- amorphous B39Si39Na22 oxide: ML-r2SCAN+rVV10 (remark: a learned potential made the glass) formation energy -2.69 eV/atom
- Rb₄LiSc₂CuP₄ (I222, no. 23): ML-DFT-HSE06 predicted band gap 1.92 eV
- amorphous Al₂O₃-Ta₂O₅-SiO₂ (28.9 mol% Al₂O₃ and 27.3 mol% Ta₂O₅, balance SiO₂): ML-DFT-r2SCAN (remark: a learned potential made the glass) formation energy -2.98 eV/atom
- (100) Mg₄Ti₅N₉ surface (I4/mmm, no. 139): ML-DFT-r2SCAN surface energy 1.22 J/m²
- C6H2NCl5 (Cc): ML-DFT-HSE06 predicted band gap 4.29 eV
- CaLaTaAlPd (R3m, no. 160): ML-DFT-r2SCAN shear modulus 21.9 GPa
- amorphous Sb39Hf12Te49: ML-r2SCAN+rVV10 (remark: a learned potential made the glass) Young's modulus 25.7 GPa
- Mg₄BeSi₅F₃₀ (P1, no. 1): ML-DFT-r2SCAN shear modulus 29.3 GPa
- RbBe₂Al₄F₁₇ (P2₁/c, no. 14): ML-DFT-r2SCAN hole mass 23.6 m_e
- Ti (P63/mmc), dilute Ga solute: ML-DFT-r2SCAN heat of solution from its element -1.15 eV
- a-B₀.₇Y₀.₃O₁.₅/1L molybdenum ditelluride insulator-semiconductor interface: ML-r2SCAN with hybrid band edges (remark: a learned potential made the glass; this method failed a lab check) electron barrier 2.60 eV
- CuPd(110)/lanthanum phosphate (001) stack: ML-r2SCAN+rVV10 (remark: this method failed a lab check) work of separation 0.84 J/m²
- amorphous Si43Ge26La25Y6 oxide: ML-r2SCAN+rVV10 (remark: a learned potential made the glass) Young's modulus 71 GPa
- copper(111)/calcium fluoride (111) stack: ML-r2SCAN+rVV10 (remark: this method failed a lab check) work of separation 0.43 J/m²
- LiTa₃O₈ (C2/c, no. 15), F-for-O substitution (F(O)), defect formation energy minimized over growth conditions: ML-r2SCAN with HSE06 band edges (remark: further charges may be stable) formation energy with Fermi level in mid gap -1.29 eV
- amorphous HfO₂-SiO₂-SrO-ZrO₂ (30 mol% SiO₂, 19 mol% SrO and 11 mol% ZrO₂, balance HfO₂): ML-DFT-r2SCAN (remark: a learned potential made the glass) static dielectric constant 12.5
- Ca₂PrGd₃O₈ (Cmcm, no. 63): ML-DFT-r2SCAN (remark: without LO-TO splitting) top optical phonon 607 cm⁻¹
- Zr₆Ge₂Si (P6̄2m, no. 189): ML-DFT-HSE06 predicted band gap 0.00 eV
- (120) Sr₂Mo₃O₁₀ surface (Pmn2₁, no. 31), from the bulk band edges: ML-r2SCAN+U ionization potential 5.27 eV
- amorphous Ag₂₃S₁₈Sr₃₈Te₂₁: ML-r2SCAN+rVV10 (remark: a learned potential made the glass) Young's modulus 37.5 GPa
- amorphous Ta74Sc26 oxide: ML-DFT-HSE06 (remark: a learned potential made the glass) predicted gap with tail states 4.67 eV
- Y₂NbCoC (P4/mmm, no. 123): ML-DFT-r2SCAN shear modulus 60 GPa
- Be₄CrTc₈Mo₃ (Fm3̄m, no. 225): ML-DFT-r2SCAN predicted band gap 0.00 eV
- amorphous Se80Zn15Hf5 oxide: ML-r2SCAN with HSE06's shift (remark: a learned potential made the glass; this method failed a lab check) predicted Tauc gap 4.43 eV
- 1L molybdenum diselenide on a ruthenium dioxide (110) electrode: ML-r2SCAN+rVV10 with HSE06 band edges (remark: this method failed a lab check) electron barrier 1.40 eV
- amorphous B₂O₃-SiO₂-P₂O₅ (33.3 mol% B₂O₃ and 5.6 mol% P₂O₅, balance SiO₂): ML-r2SCAN with HSE06's shift (remark: a learned potential made the glass; this method failed a lab check) predicted Tauc gap 8.10 eV
- Al in Ru at 500 K: ML-DFT-r2SCAN free energy of segregation to grain boundaries -0.37 eV
- PuZrO₄ (I4₁/a, no. 88): ML-DFT-r2SCAN electronic permittivity 5.73
- amorphous Si₀.₇₆Ta₀.₂₄OxNy (N/(N+O) = 0.06): ML-r2SCAN+rVV10 (remark: a learned potential made the glass) formation energy -2.82 eV/atom
- (010) CeCo₂Si surface (Cmcm, no. 63): ML-RPBE adsorption energy of O by RPBE -1.84 eV
- LiTlMgSe₃ (Cm, no. 8): ML-r2SCAN+rVV10 hole mass 0.96 m_e
- TlNiPuS3 (Cmcm): ML-DFT-r2SCAN energy of formation -1.18 eV per atom